Surrogate-model predictions

an orthorhombic LaYO3(100)/cubic BeS(110) junction was studied in ML-estimated r2SCAN+rVV10, where its work of separation equals 1.44 J/m².

I4/mmm ZrAl3(101) on P6/mmm MgB2(0001) was studied in ML-estimated r2SCAN+rVV10, where its work of separation equals 4.88 J/m².

Within ML-estimated r2SCAN+rVV10, I41/a CaZnF4(001) on Pna21 ZnGeN2(010) is found to have a work of separation of 1.97 J/m².

Ca(001) bonded to ZrN(110) was studied in ML-estimated r2SCAN+rVV10 (remark: this method has passed no lab check, and failed one on pairs that react), where its work of separation equals 2.36 J/m².

Within ML-estimated r2SCAN+rVV10, Au(001) bonded to Mo2C(111) (remark: this method has passed no lab check, and failed one on pairs that react) is found to have a work of separation of 2.99 J/m².

Cmcm LaRh(001) on Pbam Ru5Si3(110) was studied in ML-estimated r2SCAN+rVV10, where its work of separation equals 3.36 J/m².

Within ML-estimated r2SCAN+rVV10, a hexagonal NbSe2(0001)/orthorhombic RuP2(010) junction (remark: this method failed a lab check: work of separation) is found to have a work of separation of 0.66 J/m².

Within ML-estimated r2SCAN+rVV10, an orthorhombic CuTe(001)/cubic PtSn2(111) junction is found to have a work of separation of 0.46 J/m².

a cubic NbC(100)/tetragonal MoSi2(110) junction was studied in ML-estimated r2SCAN+rVV10, where its work of separation equals 2.53 J/m².

Within ML-estimated r2SCAN+rVV10, an orthorhombic RuAs2(101)/tetragonal MnO2(100) junction is found to have a work of separation of 1.46 J/m².

a zinc-blende AlSb(111)A/hexagonal BN(0001) junction was studied in ML-estimated r2SCAN+rVV10, where its work of separation equals 0.34 J/m².

Al(111) bonded to rutile-type TiO2(101) was studied in ML-estimated r2SCAN+rVV10 (remark: this method failed a lab check: a work of adhesion's change between two substrates), where its work of separation equals 1.29 J/m².

P63/mmc Cd(10-11) on Fm-3m CaSe(100) was studied in ML-estimated r2SCAN+rVV10 (remark: this method failed a lab check: work of separation), where its work of separation equals 0.52 J/m².

a rhombohedral Ti2O3(0001)/cubic YH2(111) junction was studied in ML-estimated r2SCAN+rVV10, where its work of separation equals 1.34 J/m².

Within ML-estimated r2SCAN+rVV10, a cubic FeNi3(111)/δ-Ni2Si(101) junction is found to have a work of separation of 4.29 J/m².

a marcasite-type NiSb2(010)/tetragonal YB4(110) junction was studied in ML-estimated r2SCAN+rVV10, where its work of separation equals 2.19 J/m².

a hexagonal LaGa2(10-11)/cubic LuPd(110) junction was studied in ML-estimated r2SCAN+rVV10, where its work of separation equals 1.97 J/m².

a cubic Ti2C(100)/cubic HfN(100) junction was studied in ML-estimated r2SCAN+rVV10, where its work of separation equals 4.52 J/m².

Cmc21 WP2(021) on P63/mmc Mg(10-11) was studied in ML-estimated r2SCAN+rVV10, where its work of separation equals 1.95 J/m².

Within ML-estimated r2SCAN+rVV10, a cubic V3Sn(110)/bcc W(110) junction is found to have a work of separation of 6.19 J/m².

Within ML-estimated r2SCAN+rVV10, a fcc Pt(111)/cubic ErAuSn(110) junction (remark: this method failed a lab check: work of separation) is found to have a work of separation of 3.7 J/m².

an α2-Ti3Al(10-10)/cubic CsHgF3(100) junction was studied in ML-estimated r2SCAN+rVV10 (remark: this method failed a lab check: work of separation), where its work of separation equals 4.76 J/m².

Within ML-estimated r2SCAN+rVV10, Pm-3n W(100) on Cmcm TiSi2(010) is found to have a work of separation of 5.64 J/m².

a cubic TiW(111) [bcc (111)]/zinc-blende ZnTe(111)A junction was studied in ML-estimated r2SCAN+rVV10 (remark: this method failed a lab check: work of separation), where its work of separation equals 2.74 J/m².

a hexagonal CrSi2(10-10)/trigonal Te(10-10) junction was studied in ML-estimated r2SCAN+rVV10, where its work of separation equals 1.8 J/m².

P4/mmm CuAu(101) on Fd-3m Si(110) was studied in ML-estimated r2SCAN+rVV10 (remark: this method failed a lab check: work of separation), where its work of separation equals 2.5 J/m².

Within ML-estimated r2SCAN+rVV10, a rhombohedral Ni3S2(10-11)/tetragonal TiAlN2(001) [rock salt (100)] junction is found to have a work of separation of 2.24 J/m².

Within ML-estimated r2SCAN+rVV10, Cmcm CrB(111) on Pm-3m LaSn3(111) is found to have a work of separation of 2.24 J/m².

Within ML-estimated r2SCAN+rVV10, a monoclinic TiO(001)/tetragonal MoO2(101) junction is found to have a work of separation of 2.84 J/m².

a CsCl-type PrCd(111)/trigonal MgI2(0001) junction was studied in ML-estimated r2SCAN+rVV10 (remark: this method failed a lab check: work of separation), where its work of separation equals 0.39 J/m².

Pm-3m SrMg(110) on P-43m Cu3TaSe4(110) was studied in ML-estimated r2SCAN+rVV10 (remark: this method failed a lab check: work of separation), where its work of separation equals 1.48 J/m².

Within ML-estimated r2SCAN+rVV10, a rhombohedral LiCoO2(10-14)/tetragonal KN3(112) junction is found to have a work of separation of 0.83 J/m².